Importantly, the ML-estimated fundamental band gap of Sr2SmInSe5 is 2.13 eV.
In what follows, the ML-estimated E_g of AgYS2 is taken as 2.6 eV.
BaCu2SnTe6Se4 (ML-estimated band gap: 0.72 eV)
Properties of BaSb3
ML-estimated band gap: 0.22 electronvolts
Chapter 3 focuses on Sm0.3La3.7PdO7, with an ML-estimated band gap of 1.59 electron volts.
Students should remember that Nd0.03Tb0.97RhO3 has an ML-estimated energy gap of 1.57 eV.
- Cs2SnF6 (Fm-3m, #225): ML-estimated band gap ~ 8.23 eV
We take the ML-estimated band gap of Pr0.2La0.8MnPO to be 0.9 eV.
Figure 3. Structure of ordered Zn1.5Hg0.5GaAgSe4, whose ML-estimated band gap is 1.56 eV.
In the case of K2NaYBr6, the room-temperature ML-estimated fundamental band gap is 4.86 eV.
Nominal ML-estimated band gap E_g of La2.96Pr0.04LuSe6: 1.17 eV
Working with ZrHg3O2Br6? Remember its ML-estimated energy gap is 2.53 eV.